Machine-learned estimates follow: all values approximate what the named method would give, and none is a calculation or measurement. Some random noise has been added.

The surrogate DFT-HSE06 E_bind (positive = bound) for neutral pair from neutral constituents for the N–O complex (N_i–O_i) in ferroelectric orthorhombic HfO2 is 1.35 eV.
In the case of a single Al2B2V defect in diamond-cubic germanium, the total binding energy (fully separated minus clustered, neutral charge states throughout) from surrogate DFT-HSE06 is 0.7 eV.
Question: For the dopant-decorated vacancy SbSeV in diamond cubic elemental silicon (Fd-3m, no. 227), what is the vacancy-dopant cluster binding energy (amount by which the neutral cluster lies below all its isolated neutral parts) in surrogate DFT-HSE06? Answer: about 4.5 eV.
For a system consisting of the N_i–S_i center in α-germanium, the surrogate DFT-HSE06 E_bind (positive = bound) for neutral pair from neutral constituents is about 2.4 eV.
The surrogate DFT-r2SCAN result for the segregation energy (final minus initial energy as the dopant leaves the semiconductor interior for the best interface site) of the Ge_Si substitutional defect at the junction of Rh₂Ge (Co2Si type) and Si(001) (remark: an idealized interface) is about 0.0 eV.
For one Zn atom in place of a host Si atom at the interface between Nb₃Ga₂ (relaxed from COD 1523839) and Si(110) (remark: an idealized interface), the interfacial dopant segregation energy at the surrogate DFT-r2SCAN level of theory is about -1.9 eV.
The entry for Bi substituting for Si at the plane of contact between Pt₂Sn₃ and Si(110) (remark: an idealized interface) records the surrogate DFT-r2SCAN dopant segregation energy (positive if the dopant prefers the semiconductor interior to every interface site) as about -1.26 eV.
The surrogate r2SCAN+rVV10 data give the separation energy per unit area (after relaxation, impurity kept on the side that minimizes the energy) for the Nb(110)/Ta-terminated CuAl2-structured Ta₂B(001) interface with an amount of B equivalent to 0.44 ML (remark: this method has passed no lab check, and failed one on pairs that react) as 4.7 J m⁻².
If surrogate DFT-HSE06 is used for a pair made of H substituting for O and interstitial F (H_O–F_i) in zinc(II) oxide, the resulting pairing energy for neutral pair from neutral constituents (positive means attraction) is 2.3 eV.
The surrogate DFT-HSE06 data give the complex binding energy (sum of the two neutral formation energies minus that of the neutral pair) for the 1NN complex of an adsorbed O atom with substitutional Se on the S site in ML WS₂ as 0.5 eV.
